# Predictions of a model fitted to DFT for possibly hypothetical materials

When ZnAgPt4 (Cmmm, No. 65) is calculated with ML-r2SCAN, the shear modulus is 66 GPa. We ran ML-r2SCAN on a LuHf4TaGa2N8(010) slab (Pmn2_1, No. 31) and found that its surface energy is 1.07 J/m2. When a single germanium impurity atom in W is calculated with ML-r2SCAN, the heat of solution from its element is 1.20 eV. We ran ML-r2SCAN with HSE06 band edges on C on N's site in C28H30N4O4 (P-1) (in the growth that favours it most) (remark: further charges may be stable) and found that its formation energy with Fermi level in mid gap is 1.23 eV. When LiCdWF8 (R-3, No. 148) is calculated with ML-r2SCAN+U and HSE06, the static dielectric constant is 6.36. We ran ML-r2SCAN with HSE06 band edges on an Ag interstitial (Ag_i) in MgGaF5 (C222_1, No. 20) (in the growth that favours it most) (remark: further charges may be stable) and found that its formation energy with Fermi level in mid gap is 1.93 eV. When a Mo3Ge/SiGe(001) stack is calculated with ML-r2SCAN with HSE06 band edges (remark: this method failed a lab check), the electron barrier is 0.68 eV. We ran ML-r2SCAN on AlMoCrO6 (P-1, No. 2) and found that its electronic permittivity is 5.78. When Pr2SiO4Te (Amm2, No. 38) is calculated with ML-r2SCAN, the hole mass is 0.69 m_e. When non-crystalline Ge–Si–Se–S (19 at.% Ge, 27 at.% Si, 33 at.% Se and 21 at.% S) is calculated with ML-HSE06 (remark: a learned potential made the glass), the estimated gap without tail states is 2.38 eV. We ran ML-r2SCAN on a SrVO3/InAlP2(110) stack and found that its interface energy is -1.42 J/m². When a neutral vacancy on the Te sublattice (V_Te) in BaSrSi2Ag4Te8 (P-1, No. 2) (Te-rich) is calculated with ML-r2SCAN+rVV10, the formation energy is 1.49 eV.